## LiMgO₂ (space group I4₁/amd), T = 300 K
ML-DFT-r2SCAN results
median heat-carrier MFP: 23.5 nm

## zinc aluminum telluride (ZnAl₂Te₄) (space group I4̄), T = 300 K
ML-r2SCAN+rVV10 results
percentage contribution of tunneling to thermal conductivity: 0.8

## Hf₂TaN (space group Pmmn)
ML-DFT-r2SCAN results
interband part of Im ε(ω) at a photon energy of 0.5 eV: 40.8

## LaAl₂In₂ (space group I4/mmm)
ML-DFT-r2SCAN results
interband ε2 averaged over 800–2500 nm: 38.6

## Bi(AlF₄)₃ (space group P6₃/m)
ML-DFT-r2SCAN results
average phonon frequency ⟨ω⟩: 341 cm^-1

## Zn₂CoO₄ (space group P4₁22)
ML-r2SCAN+U results
energy separation to the next valence band of the same spin: 0.005 eV

## Sr₃La₄O₉ (space group R3)
ML-r2SCAN shifted to the HSE06 gap results
V-number: 35.6

## CdCO3 (space group P-1), (01-1) surface, from the bulk band edges
ML-DFT-r2SCAN results
electron affinity (EA): 3.53 eV

## RuSi₂O₆ (space group P3̄1m)
ML-DFT-r2SCAN results
combined IR intensity of all vibrational modes: 11789 km/mol

## Sc₄Ga₂O (space group Fd3̄m)
ML-DFT-r2SCAN results
magnetic moment per atom: 0.002 μB/atom

## NaCaWReO₈ (space group I4̄)
ML-DFT-r2SCAN results
longitudinal d_max: 2.4 pC/N

## NaTl2ScI6 (space group R3)
ML-r2SCAN+rVV10 results
gap to the next-higher conduction band: 0.00 eV

## HfCoRuSi (space group Imm2)
ML-DFT-r2SCAN results
interband part of Im ε(ω) at a photon energy of 3 eV: 19.1

## RaPdF₆ (space group R3̄)
ML-DFT-r2SCAN results
V/N: 14.8 Å³/atom

## Mg3Cu18Si4Ge2 (space group P2/m)
ML-DFT-r2SCAN results
elastic tensor component C66: 53.4 GPa

## MgAlCrS₄ (space group Fddd)
ML-DFT-r2SCAN results
S-wave velocity VS: 3.75 km/s

## AcLa6Mg4ClO18 (space group P21)
ML-r2SCAN shifted to the HSE06 gap results
V-number: 39.2

## HfCuZn4 (space group Pmn21)
ML-DFT-r2SCAN results
elastic tensor component C44: 56.9 GPa

## barium yttrium tantalate (Ba₂YTaO₆) (space group P2₁/c)
ML-DFT-r2SCAN results
lattice vibrational free energy at 50 K: 51.6 meV per atom

## BiInS2 (space group R-3m)
ML-r2SCAN+rVV10 results
electrical resistivity times electron MFP: 38.7 ×10⁻¹⁶ Ω m²

## KPtAsS₂ (space group P2/c)
ML-DFT-HSE06 results
predicted lowest direct energy gap with spin–orbit effects: 2.04 eV

## Ca2YIn7IN9 (space group Cc), (20-1) surface
ML-DFT-r2SCAN results
predicted E_gap at the surface: 0.44 eV

## CaNiP2 (space group I-4m2)
ML-DFT-r2SCAN results
energy width ΔE of the hyperbolic window: 0.000 eV

## Ca₂Cu₃Al (space group P6₃/mmc)
ML-DFT-r2SCAN results
interband ε2 averaged over 800–2500 nm: 44.5

## SrBPO5 (space group P3121)
ML-DFT-r2SCAN results
highest phonon frequency ω_max: 1276 cm^-1

## BaBiF₅ (space group Pbcm)
ML-DFT-r2SCAN results
elastic tensor component C66: 21.8 GPa

## Ca₁₄La₂Al₁₁Zn₂₂Ir₂₈Pd₃ (space group P4/mmm)
ML-DFT-r2SCAN results
electrical resistivity times electron MFP: 25.5 ×10⁻¹⁶ Ω m²

## Cr₁₀CdNi₂Te₁₅Se₄ (space group R3m)
ML-r2SCAN+rVV10 results
ρλ along the most favorable axis: 50.9 ×10⁻¹⁶ Ω m²

## Mg2Zn2Ni24Pt9 (space group P-4)
ML-DFT-r2SCAN results
V/N: 12.2 Å³/atom

## TaPd₉Ga₂ (space group C2/m)
ML-DFT-r2SCAN results
elastic tensor component C44: 81.2 GPa

## Ag₃Sb₄Te₄As₄Pt₃ (space group P4/nmm)
ML-r2SCAN+rVV10 results
Im(ε) at 633 nm: 25.2

## La3Rh2Pt (space group P21/m)
ML-DFT-r2SCAN results
Pugh ratio (K/G): 4.18